AsWSbO₆ (space group C2) by ML-r²SCAN -> isotopically pure average lattice thermal conductivity at room temperature (r2SCAN, BTE) 2.3 W m⁻¹ K⁻¹
SrZnCl₄ (space group I4₁/a) by ML-r2SCANh (remark: without LO-TO splitting) -> highest phonon wavenumber at q = 0 (without LO–TO splitting) 291 cm-1
melt-quenched amorphous Co₆₇Si₆B₂₇ (at.%) by ML-r²SCAN (remark: a learned potential made the glass) -> ρ 7.9 g cm⁻³
glassy Hf₃₆Sb₂₅S₃₉ (at.%) by ML-r2SCAN+rVV10 (remark: a learned potential made the glass) -> ρ 8.2 g cm⁻³
orthorhombic Al₂TiO₅(010)/zircon TbVO₄(110) by ML-r2SCAN+rVV10 with HSE06 band edges (remark: 4f levels left out) -> valence band offset ΔEv (positive if lower in TbVO₄) 0.2 eV
amorphous Ge12Ga8Te47Se33 by an ML model of a learned potential -> ρ 5.0 g cm⁻³
Ca₂NaNi₂V₃O₁₂ (space group P2₁/c) by ML-r2SCAN+U -> predicted electronic band gap 3.3 eV
monolayer GaS on Ag(100) by ML-r2SCAN+rVV10 -> ideal work of separation (unrelaxed) 0.5 J/m²